Estimates, from a fitted model

Columns: ML-estimated average atomic volume [Å³]; ML-estimated thermal conductivity [W/(m K)]; ML-estimated Hill shear modulus [GPa]; ML-estimated highest optical mode frequency [meV]; ML-estimated microhardness [GPa]
Al₄SiO₄ (Pa3̄, cubic) 13.2 6.6 67 99.4 12
Cu₆ZrGe₆ 14.9 16.9 61 35.9 5.9
SnCd₂Li₂Te₃Se₂ 29 1.20 12.2 42.2 1.4
BiRbSe₃ 32 0.59 10.6 27.9 0.79
AuBiYb₂ 27 1.41 22.9 14.9 1.7
InRb₃As₂O₈ (P2₁/c, monoclinic) 16.7 1.60 23.1 112 2.5
TaBaS₂ (P6̄m2, hexagonal) 23 3.08 37.5 42.4 3.9
PdFeK₂C₆N₆O₂ 18.7 2.28 10.7 280 2.2